{"formula": "Ca₂TeO₄", "sg": "No. 61", "xc": "ML-r²SCAN", "remark": "without LO-TO splitting", "top optical phonon [cm⁻¹]": 715}
{"formula": "Rh₂YSr", "sg": "No. 123", "xc": "ML-r²SCAN", "remark": "without LO-TO splitting", "top optical phonon [cm⁻¹]": 178}
{"formula": "Ca2Mg4Te3O3", "sg": "Pc", "xc": "ML-r2SCAN+rVV10", "remark": "without LO-TO splitting", "top optical phonon [cm⁻¹]": 576}
{"formula": "Ag2Cr3NbS8", "sg": "P2221", "xc": "ML-r²SCAN", "remark": "without LO-TO splitting", "top optical phonon [cm⁻¹]": 393}